Estimated by a model fitted to DFT

| Crystal | Symmetry | System | Functional | Remark | Result |
|---|---|---|---|---|---|
| SiC | - | +2 state of vacancy-assisted Cr on Si sites (with V_Si), 4H | ML-estimated HSE06 | - | long-range migration barrier 5.69 eV |
| bixbyite In2O3 | Ia-3 | single Si atom replacing In next to the C_In substitutional defect | ML-HSE06 | - | binding energy for E_F pinned at the host's own trapped hole's level 0.82 eV |
| zinc-blende InP | - | As_In-Cu_i complex | ML-estimated HSE06 | - | E_B (neutral) 0.53 eV |
| wurtzite GaN | P63mc | Hf atom occupying a Ga site paired with S replacing a N atom | ML-estimated HSE06 | - | binding energy (positive if they attract) (Fermi level at the valence band's top) -0.75 eV |
| Hf0.5Zr0.5O2 in hafnia's polar orthorhombic form, with Hf and Zr in alternate (001) planes | - | vacant Zr site immediately neighbouring a single Sc atom replacing Hf | ML-HSE06 | shallow levels aren't counted | (0/-1) level measured from the valence band maximum 1.11 eV |
| diamond cubic Si | - | interstitial Co next to interstitial O | ML-predicted HSE06 | - | pair binding energy (Co_i(0) + O_i(0) → Co_i–O_i(0)) 0.39 eV |
| monoclinic HfO2 | P21/c | Mg_Hf-Te_O complex | estimated HSE06 | shallow levels aren't counted | energy of the +2/0 transition above the valence band top 2.19 eV |
| Cu2O | Pn-3m | O at a site normally held by Cu immediately neighbouring an interstitial Be atom | estimated HSE06 | shallow levels aren't counted | thermodynamic +1/0 level above the valence band 1.26 eV |
| zinc-blende ZnSe | - | In_Zn-S_Se complex | ML-predicted HSE06 | - | binding energy for E_F pinned at mid-gap 0.11 eV |
| molybdenite (MoS2) | P63/mmc | Al_Mo-Y_Mo pair | ML-HSE06 | shallow levels aren't counted | thermodynamic -1/-2 level above the valence band 0.33 eV |
| α-SnO | P4/nmm | P_Sn substitution beside N substituting for O | surrogate HSE06 | shallow levels aren't counted | position of the +2/0 level above the VBM 0.09 eV |
| wurtzite AlN | - | -1 state of the Ta_Al–V_Al complex | estimated r2SCAN | - | long-range migration barrier 2.91 eV |
| HfSiO4 | I41/amd | complex of one Al atom in place of a host Si atom and a single Zr atom replacing Si at nearest-neighbour separation | ML-estimated HSE06 | - | binding energy of the pair in charge state -3 -0.46 eV |
| α-Al2O3 | - | nearest-neighbor pair of a Fe_Al substitution and a Fe_Al substitution | ML-estimated HSE06 | - | binding energy (attraction positive) for Fe_Al(-2) + Fe_Al(-1) → Fe_Al–Fe_Al(-3) -0.38 eV |
| rutile GeO2 | - | Lu on Ge's site next to a vacancy of Ge | surrogate HSE06 | - | Fermi-level-dependent binding energy at the valence band's top 2.42 eV |
| TiN | Fm-3m | vacancy-mediated Ag diffusion, rock-salt, on N's site, paired with a vacancy of N | ML-predicted r2SCAN | - | migration enthalpy 3.63 eV |
| InGaZnO4 | P2/m | nearest-neighbour pair of W on the In sublattice and a single P atom replacing Zn, an ordered alloy | ML-predicted HSE06 | shallow levels aren't counted | transition level below conduction band (+3/+2) 0.56 eV |
| α-quartz SiO2 | P3221 | Ca_Si substitutional defect and the Cd_Si substitutional defect side by side | surrogate HSE06 | - | energy released by the reaction Ca_Si(+1) + Cd_Si(+1) → Ca_Si–Cd_Si(+2) 2.03 eV |
| orthorhombic Si2N2O | - | single Ta atom replacing Si and an empty O lattice site on neighbouring sites | ML-estimated HSE06 | - | energy gain upon Ta_Si(+1) + v_O(0) → Ta_Si–v_O(+1) 0.99 eV |
| Ga2O3 | C2/m | Re migration by the interstitial mechanism, β-phase, charge +1 | ML-HSE06 | - | migration barrier 1.46 eV |
| cubic Y2O3 | - | Si substituting for Y paired with the C-on-O substitution at nearest-neighbour distance | ML-estimated HSE06 | shallow levels aren't counted | ε(+1/0) above the valence band maximum 3.45 eV |
| bromellite (BeO) | - | one Li atom in an interstitial position directly beside the Si-on-O substitution | ML-predicted HSE06 | - | pair binding energy at total charge +1 0.7 eV |
| In0.5Ga0.5As, with In and Ga in alternate (001) planes (the real alloy is mostly random) | - | one S atom in place of a host As atom directly beside Sc occupying one In site | estimated HSE06 | - | binding energy (positive if they attract) (S_As(+1) + Sc_In(0) → S_As–Sc_In(+1)) 0.1 eV |
| TiO2 | - | Mo in interstitial configuration in charge state +2, anatase | ML-r2SCAN | - | migration barrier 1.46 eV |
| zinc-blende ZnS | - | Si on Zn's site next to interstitial Na | ML-HSE06 | - | complex binding energy for total charge +3 -0.93 eV |
| monoclinic ZrO2 | - | Ba on Zr's site next to Sc on Zr's site | ML-estimated HSE06 | shallow levels aren't counted | transition level above valence band (-1/-3) 2.02 eV |
| CaF2 | Fm-3m | platinum migration by the interstitial mechanism, fluorite-type, charge +2 | estimated r2SCAN | - | diffusion barrier 2.1 eV |
| tetragonal SrTiO3 | - | Ge-on-Sr substitution and a single Fe atom replacing Ti on neighbouring sites | ML-estimated HSE06 | shallow levels aren't counted | E(+4/+3) − E_VBM 0.29 eV |
| zinc-blende GaAs | - | Sc occupying one Ga site directly beside C on the Ga sublattice | ML-predicted HSE06 | - | binding energy when E_F lies at mid-gap 0.2 eV |
| bixbyite Sc2O3 | - | substitutional B on the Sc sublattice next to an extra, interstitial Co atom | ML-HSE06 | - | energy gain upon B_Sc(0) + Co_i(+3) → B_Sc–Co_i(+3) 1.56 eV |
| C | Fd-3m | Se_C–V_C pair with charge +2, diamond-cubic | ML-HSE06 | - | hopping barrier for long-range diffusion 9.32 eV |
| zinc-blende AlAs | - | Te-on-As substitution immediately neighbouring the Na interstitial | ML-HSE06 | - | pair binding energy at total charge 0 -0.06 eV |